The following values are all machine-learning estimates of the named functional's results, rather than calculations or measurements. Some random noise has been added.

Based on ML-estimated r2SCAN+rVV10, the relaxed work of separation (cost per unit area of detaching the film, with the impurity on the more favourable face) for the In(101)/MoSi-ended A15-type Mo3Si(001) interface after the addition of 5.1e14 atoms/cm² of Cl (remark: this method has passed no lab check, and failed one on pairs that react) is estimated at 0.9 J/m².
With ML-estimated HSE06, the binding energy (energy released when two neutral defects form a neutral pair) for the product of one Sc atom in an interstitial position falling into the V_Mo defect in MoS2 (P63/mmc) is 4.7 eV.
Going by ML-estimated HSE06, the total vacancy-dopant binding energy for a complex of one vacancy and two Be and two Zn on adjoining lattice sites in Ge (remark: all defects neutral) should be 3.6 eV.
The ML-estimated HSE06 value of the neutral complex binding energy for the nearest-neighbour pair of a monovacancy and one S atom in an interstitial position in Ge (Fd-3m) is 2.7 eV.
For reference, the ML-estimated HSE06 binding energy (neutral pair relative to its separate neutral parts, positive if bound) for a single Cl interstitial with interstitial Ti as its nearest neighbour in hexagonal La2O3 is about 4.45 eV.
This section concerns the As_Si substitutional defect at the boundary between Si(001) and a film of Y2In (remark: an idealized interface), whose segregation energy (best interface site versus semiconductor bulk, negative values favour pile-up) in ML-estimated r2SCAN is -1.66 eV.
Note that the ML-estimated r2SCAN+rVV10 work of separation after relaxation for the Ta(110)/bixbyite-type Sc2O3(110) interface with an amount of B equivalent to 1/3 ML (remark: this method failed a lab check: a work of adhesion's change between two substrates) is about 1.9 J/m2.
The ML-estimated HSE06 functional places the pair binding energy for Si on a host lattice site adjacent to one Ag atom in an interstitial position in germanium (remark: all defects neutral) at 0.0 eV.
